Surrogate-model predictions

## rhombohedral Bi(01-12) on hexagonal SrAg5(0001)
ML-predicted r2SCAN+rVV10 results
work of separation W_sep: 1.37 J/m^2

## Im-3m V(110) on Pm-3m SmRh(111)
ML-predicted r2SCAN+rVV10 results
work of separation W_sep: 3.87 J/m^2

## R-3 Mo3Te4(01-12) on P63/mmc AuSn(10-10)
ML-predicted r2SCAN+rVV10 results
work of separation W_sep: 0.73 J/m^2

## orthorhombic YGe3(010) on hexagonal SrPd5(10-10)
ML-predicted r2SCAN+rVV10 results
work of separation W_sep: 3.62 J/m^2

## orthorhombic LaRh(010) on Pu2C3-type Y2C3(110)
ML-predicted r2SCAN+rVV10 results
work of separation W_sep: 1.71 J/m^2

## cubic ZrN(100) on fcc Rh(111)
ML-predicted r2SCAN+rVV10 results
work of separation W_sep: 3.59 J/m^2

## cubic LaB6(111) on hexagonal Pt2B(0001)
ML-predicted r2SCAN+rVV10 results
work of separation W_sep: 2.91 J/m^2

## tetragonal CoGa3(001) on tetragonal Ni3P(100)
ML-predicted r2SCAN+rVV10 results
work of separation W_sep: 3.45 J/m^2